Predictions of a model fitted to DFT for materials that may not exist

Compound & Symmetry & Theory & Electronic part of the relative permittivity (ε$_{el}$) \\
\hline
AlAg8P2Rh9S18 & C2/m & ML-DFT (r2SCAN) & 13 \\
Na$_2$UO$_5$B & Cmcm & ML-r2SCAN+U and HSE06 & 3.1 \\
Ba2ZnTeO6 & Fm-3m & ML-r2SCANh & 4.0 \\
Zn$_2$W$_3$O$_8$ (zinc tungsten oxide) & R3m & ML-r2SCAN and HSE06 & 5.5 \\